This document contains no calculations or measurements, only machine-learned estimates of what each named method would give. Some random noise has been added.

Here the solute segregation energy (energy with the dopant at its preferred interface site less that with it in the semiconductor) for bismuth on a host lattice site at the interface between Rh and Ge (001) (remark: an idealized interface) is given by surrogate r²SCAN as -1.32 eV.
For the binding energy E$_b$ (neutral pair from neutral constituents, energy released on pairing) for the Pt–vacancy complex (Pt$_{i}$–V$_{Y}$) in C-type Y$_2$O$_3$, the surrogate HSE value is 8.2 eV.
Turning to the Al (111)/Ti-terminated aluminium diboride-structured TiB2 (0001) boundary decorated with 9.0e14 atoms/cm² of oxygen (remark: not checked against measurements), the surrogate r²SCAN relaxed adhesion energy (work per area to split the interface, minimized over which surface keeps the impurity) amounts to 1.94 J m-2.
The surrogate r²SCAN data give the bulk-to-interface segregation energy for the Nb_i defect at the junction of ScSi and Si (111) (remark: an idealized interface) as about -2.0 eV.
Within the surrogate r²SCAN approximation, the solute segregation energy (energy with the dopant at its preferred interface site less that with it in the semiconductor) for one bismuth atom in place of a host Si atom located at the Si (111)/YGa boundary (remark: an idealized interface) takes the value about -2.5 eV.
The surrogate HSE number for the E_b (neutral pair from neutral constituents, energy cost of separating the pair) of Zr_{Ge}–O_{Si} in zinc-blende SiGe (F-43m, ordered alloy phase) is about 3.3 eV.
Surrogate HSE predicts the complex binding energy (positive = bound) for neutral defects for the barium–hafnium complex (Ba_{Ge}–Hf_{i}) in germanium to be about 2.5 eV.
For a system consisting of the Ag_i defect at the Mo/Si (111) interface (remark: an idealized interface), the surrogate r²SCAN best-site segregation energy (interface minus semiconductor interior) is about -1.26 eV.
Our surrogate HSE estimate of the association energy for neutral pair from neutral constituents (energy cost of separating the pair) for the complex formed by a substitutional Cu impurity and a Na interstitial defect (Cu_Si–Na_i) in diamond cubic Si is 1.4 eV.
The binding energy (positive if they attract) (between neutral defects) obtained with surrogate HSE for a chromium interstitial defect adjacent to cobalt on the gallium site in 3C-gallium(III) phosphide is 1.4 eV.
Here the association energy (neutral pair from neutral constituents, positive means attraction) for a Na–H defect pair (Na_i–H_S) in 2H-WS2 is given by surrogate HSE as about 1.6 eV.
For a system consisting of one carbon atom in place of a host Si atom at the Ca2N/Si (111) interface (remark: an idealized interface), the surrogate r²SCAN interfacial segregation energy (energy at the preferred interface site, taking the semiconductor interior as zero) is about -0.6 eV.
The entry for the phosphorus-on-Si substitution at the interface between IrSi and Si (110) (remark: an idealized interface) records the surrogate r²SCAN best-site segregation energy as about -0.6 eV.
